Surrogate-model predictions

Q: What does surrogate r²SCAN+rVV10 give for I4/mcm CoSn2(100) on Pmmn Cu3Sn(001)?
A: The separation work is 1.45 J m-2.

Task: estimate the surrogate r²SCAN+rVV10 result for CaHBr (001) covered by YRh2 (100) (remark: this method failed a lab check: work of separation).
Answer: separation work 0.51 J m-2